Estimates, from a fitted model

ML-estimated rigidity modulus [GPa]:
rhombohedral tantalum niobium selenide Ta0.04Nb1.088Se2 (R3m, rhombohedral) | 30.9
lutetium silicide LuSi | 75
La-Gd-Ni compound La0.2Gd0.8Ni5 | 66
rhodium tungsten oxide Rh0.9W0.1O1.97 | 82
cubic hafnium niobium carbide Hf0.9Nb0.1C0.967 (Fm-3m, cubic) | 195
Be2SnGeP4 | 58
Cu-Ga-Sn compound Cu6Ga0.25Sn4.75 | 36.6
strontium europium aluminum sulfide SrEu2Al2S7 | 24.5
KMn1.9Co0.1As2 | 18.8
CeC5.79N0.08 | 93
Sr3V2Se3O17 | 29.7
BaSbS | 20.0
magnesium iron boride Mg3Fe20B6 | 83
MgSiNa2 | 17.9
copper cadmium aluminum selenide CuCdAlSe3 | 22.4
Cu2SiO4 (Pnma) | 52